Surrogate-model predictions

HfSiO4 in I41/amd, Ga at a site normally held by Hf and an interstitial Co atom on neighbouring sites
functional: ML-predicted HSE06
binding energy (attraction positive) for Ga_Hf(-1) + Co_i(+3) → Ga_Hf–Co_i(+2): 2.39 eV

θ-Al2O3, nearest-neighbor pair of a Si_Al substitution and a Fe_Al substitution
functional: ML-HSE06
binding energy with pair and constituents neutral: 2.95 eV

α-quartz SiO2, one B atom in place of a host Si atom directly beside Re at a site normally held by Si
functional: ML-estimated HSE06
binding energy (positive if they attract) (B_Si(0) + Re_Si(+2) → B_Si–Re_Si(+2)): 1.74 eV

bixbyite Y2O3, vacant oxygen site beside titanium replacing an yttrium atom
functional: estimated HSE06
complex binding energy for total charge -1: 0.43 eV

bixbyite In2O3, substitutional silicon on the indium sublattice beside sulfur replacing an oxygen atom
functional: ML-HSE06
binding energy for all-neutral constituents: 0.58 eV

rock-salt MgO, B on the Mg sublattice with substitutional I on the O site as its nearest neighbour
functional: ML-estimated HSE06
association energy for B_Mg(0) + I_O(+1) → B_Mg–I_O(+1): 1.77 eV

CuAu-type InGaAs2, nearest-neighbor pair of substitutional Zn on the Ga sublattice and Na at a Ga site, an ordered alloy
functional: ML-estimated HSE06
binding energy (positive if they attract) (Na_Ga(0) + Zn_Ga(-1) → Na_Ga–Zn_Ga(-1)): 0.11 eV

HfZrO4 in Pc, 1NN complex of the Fe-on-Zr substitution with the Si_Hf substitutional defect, an ordered alloy
functional: ML-predicted HSE06
Fermi-level-dependent binding energy at mid-gap: 0.26 eV

orthorhombic Si2N2O, interstitial Cl beside a S_O substitution
functional: ML-HSE06
binding energy (positive if they attract) (S_O(-2) + Cl_i(-1) → S_O–Cl_i(-3)): 0.51 eV

4H-SiC, single Sc atom replacing Si immediately neighbouring substitutional Sn on the Si site
functional: surrogate HSE06
energy lowering upon pairing, Sc_Si(0) + Sn_Si(0) → Sc_Si–Sn_Si(0): -0.05 eV

β-Ga2O3 in C2/m, one Li atom in place of a host Ga atom and the Ga monovacancy on neighbouring sites
functional: ML-predicted HSE06
binding energy evaluated at mid-gap: -0.05 eV

wurtzite ZnO, Sc_Zn-Sn_Zn complex
functional: ML-HSE06
binding energy with pair and constituents neutral: 0.06 eV

m-ZrO2, Li replacing a Zr atom next to substitutional Si on the Zr sublattice
functional: ML-predicted HSE06
binding energy for all-neutral constituents: 1.12 eV

rutile TiO2, selenium at an oxygen site paired with a tin atom occupying a titanium site
functional: ML-estimated HSE06
fixed-charge binding energy (q = +5): -0.03 eV

germanium, tellurium on the germanium site paired with substitutional tellurium on the germanium sublattice
functional: surrogate HSE06
pair binding energy (Te_Ge(+2) + Te_Ge(+2) + 2 e⁻ → Te_Ge–Te_Ge(+2)): -0.13 eV

zinc-blende GaAs, first-neighbour pair formed by Br on the As sublattice and In occupying one Ga site
functional: surrogate HSE06
binding energy with the Fermi level at the conduction band's bottom: 0.29 eV

β-Si3N4, nearest-neighbor pair of interstitial Li and Hf on the Si site
functional: ML-estimated HSE06
fixed-charge binding energy for Hf_Si(0) + Li_i(+1) → Hf_Si–Li_i(+1): 0.24 eV

bulk hexagonal BN, K at an interstitial site and Cr at an interstitial site on neighbouring sites
functional: surrogate HSE06
fixed-charge binding energy (q = +1): 0.83 eV

ceria (CeO2) in Fm-3m, Se on O's site next to Sn on Ce's site
functional: ML-predicted HSE06
binding energy of the neutral pair: 0.86 eV

InGaZnO4 in P2/m, complex of Si at an O site and an extra, interstitial H atom, an ordered alloy
functional: ML-estimated HSE06
binding energy (positive if they attract) (Si_O(+2) + H_i(+1) → Si_O–H_i(+3)): -0.11 eV

silicon, Cl on the Si sublattice as a nearest neighbour of the Ag-on-Si substitution
functional: ML-predicted HSE06
energy lowering upon pairing, Ag_Si(-1) + Cl_Si(0) → Ag_Si–Cl_Si(-1): 2.72 eV

monoclinic HfO2 in P21/c, V_O-N_i pair
functional: ML-HSE06
binding energy (positive if they attract) (Fermi level at mid-gap): 2.39 eV

diamond, nearest-neighbour configuration of substitutional Ti on the C site and S at a site normally held by C
functional: estimated HSE06
binding energy (positive if they attract) (S_C(+1) + Ti_C(0) → S_C–Ti_C(+1)): 0.97 eV

wurtzite AlN, one Fe atom in place of a host Al atom next to Fe on the Al sublattice
functional: ML-HSE06
association energy for Fe_Al(0) + Fe_Al(0) → Fe_Al–Fe_Al(0): 0.2 eV

wurtzite GaN, C on Ga's site next to Y on Ga's site
functional: ML-estimated HSE06
fixed-charge binding energy (q = 0): 0.75 eV

cubic Sc2O3 in Ia-3, B on Sc's site next to Sn on Sc's site
functional: surrogate HSE06
reaction energy gain for B_Sc(0) + Sn_Sc(-1) → B_Sc–Sn_Sc(-1): 0.75 eV

hexagonal La2O3, complex of As at an O site and Se in place of one O atom
functional: estimated HSE06
complex binding energy, As_O(-1) + Se_O(0) → As_O–Se_O(-1): 0.46 eV

quartz-type GeO2, nearest-neighbour configuration of an extra Ni atom between lattice sites and an extra H atom between lattice sites
functional: ML-HSE06
equilibrium binding energy at the host's own trapped hole's level: -2.89 eV

bulk 2H-WS2, tantalum on the tungsten site beside rhenium on the tungsten site
functional: ML-predicted HSE06
Fermi-level-dependent binding energy at the valence band's top: 0.43 eV

zinc-blende GaSb, extra Fe atom between lattice sites with Zr occupying one Ga site as its nearest neighbour
functional: estimated HSE06
binding energy (positive if they attract) (Zr_Ga(+1) + Fe_i(0) → Zr_Ga–Fe_i(+1)): 0.16 eV

zinc-blende InP in F-43m, Li at an interstitial site paired with Si at a site normally held by P at nearest-neighbour distance
functional: ML-HSE06
binding energy (positive if they attract) (between neutral defects): 1.79 eV